These calculated values have been blurred a little, so none is exact

compound, space group, system, theory, result
zinc-blende InP, F-43m, one Si atom in place of a host In atom and P at a site normally held by In on neighbouring sites, approximate HSE06, binding energy for E_F pinned at mid-gap -0.23 eV
rhombohedral perovskite LaAlO3, -, complex of substitutional Hf on the Al site and F substituting for O at nearest-neighbour separation, approximate HSE06, defect-pair binding energy for F_O(+1) + Hf_Al(+1) + e⁻ → F_O–Hf_Al(+1) -0.06 eV